Estimated by a model fitted to DFT

ML-predicted HSE06 run on 4H-SiC, complex of a nickel interstitial and oxygen at the carbon position (remark: shallow levels aren't counted) finished: transition level above valence band (+1/0) = 2.23 eV